ML-r2SCAN+rVV10 gives RaAsH in R3m an average electron effective mass of 0.34 mₑ.